ordered AgAl₀.₅Ga₀.₅Se₂ (I4̄2m, tetragonal); ML-DFT-r2SCAN; hole mass (in the ab plane) 0.82 m_e
Li₃TeSe₃Cl (R3m, rhombohedral); ML-r2SCAN+rVV10 shifted to the HSE06 gap; onset of direct absorption at 1 per μm 2.86 eV
Rb2Na2InSbF12 (Fm-3m), (110) surface; ML-DFT-r2SCAN; filled surface states above valence top 0.70 eV
Cs₂RbEuBr₆ (cesium rubidium europium bromide) (Fm3̄m, cubic); ML-r2SCAN+rVV10; density 3.83 g/cm³
Fe2InAl (P4/mmm); ML-DFT-r2SCAN; reflectance (dip in reflectance) 43.9 %
MnNb2O6 (Pbcn); ML-r2SCAN+U; longitudinal sound speed 6.70 km/s
FeCoPdPt intermetallic (P4̄2₁m, tetragonal); ML-DFT-r2SCAN; permittivity at 633 nm (ε1) -5.6
TaMoIr6 (P4/mmm); ML-DFT-r2SCAN; sunlight absorbed by an opaque piece 35.7 %
SrCuTeO₆ (P312, trigonal); ML-DFT-r2SCAN; Poisson ratio 0.305
Hf3AgC2 (P63/mmc); ML-DFT-r2SCAN; wavelength (dip in reflectance) 435 nm
Nb₄CoPd intermetallic (P4/mcc, tetragonal); ML-DFT-r2SCAN; daylight through a 10 nm film 15.6 %
SrPd3As2 (C2/m); ML-DFT-r2SCAN; permittivity at 633 nm (ε2) 11.5
NpPd intermetallic (Cmcm, orthorhombic); ML-DFT-r2SCAN; largest spin moment within a sphere 3.84 μB
ordered Mg₀.₇₅Hg₀.₂₅Te (I4̄2m, tetragonal), N substitutional on Te; ML-r2SCAN+rVV10 with HSE06 band edges (remark: further charges may be stable); transition level below conduction band (0/-1) 1.92 eV
HfN (100) (Fm3̄m) on Ba₃Nb₂O₈ (0001) (R3̄m); ML-r2SCAN+rVV10 with HSE06 band edges (remark: this method failed a lab check); hole barrier 5.71 eV
AlTiTaO6 (Pc); ML-DFT-r2SCAN; net moment 0.000 μB/atom